Task: estimate the ML-r2SCAN+rVV10 result for PdMoSe4 in #187.
Answer: average linear thermal expansion coefficient at room temperature 9 ppm/K

Q: What does ML-r2SCAN+rVV10 give for chalcopyrite GaAlP2?
A: The average linear thermal expansion coefficient at room temperature is 4 ppm/K.

Q: What does ML-r2SCAN, quasi-harmonic to first order give for Ta2BC in #62?
A: The mean linear thermal expansion coefficient at room temperature from r2SCAN is 5 ppm/K.

Task: estimate the ML-DFT (r2SCAN) result for CdZn4 in #62.
Answer: average linear thermal expansion coefficient at room temperature 25 ppm/K

Q: What does ML-r2SCAN, quasi-harmonic to first order give for Tb4Ti3O12 in #148?
A: The mean linear thermal expansion coefficient at room temperature from r2SCAN is 10 ppm/K.

Q: What does ML-r2SCAN, quasi-harmonic to first order give for AlCrCoMoP3Ru in #14?
A: The mean linear thermal expansion coefficient at room temperature from r2SCAN is 8 ppm/K.

Q: What does ML-r2SCAN, quasi-harmonic to first order give for Be15AlCoAgO18 in #5?
A: The mean linear thermal expansion coefficient at room temperature from r2SCAN is 5 ppm/K.

Task: estimate the ML-r2SCAN, quasi-harmonic to first order result for Y3SiC in #221.
Answer: mean linear thermal expansion coefficient at room temperature from r2SCAN 8 ppm/K

Q: What does ML-r2SCAN, quasi-harmonic to first order give for ZrAl2P in #62?
A: The mean linear thermal expansion coefficient at room temperature from r2SCAN is 11 ppm/K.

Task: estimate the ML-r2SCAN, quasi-harmonic to first order result for MgZn2BeO4 in #121.
Answer: mean linear thermal expansion coefficient at room temperature from r2SCAN 5 ppm/K

Task: estimate the ML-r2SCAN, quasi-harmonic to first order result for YIrBi in #216.
Answer: mean linear thermal expansion coefficient at room temperature from r2SCAN 10 ppm/K

Task: estimate the ML-DFT (r2SCAN) result for Ag2TeSeS2 in I-4.
Answer: average linear thermal expansion coefficient at room temperature 14 ppm/K